Machine-learning estimates, not calculations

* hexagonal Ru (0001) grown on orthorhombic RuSb2 (101): ML-estimated r2SCAN+rVV10 (remark: this method failed a lab check: work of separation) work of separation 2.97 J/m²
* Pm-3n W(100) on Fm-3m CaS(100): ML-estimated r2SCAN+rVV10 (remark: this method failed a lab check: work of separation) work of separation 1.36 J/m²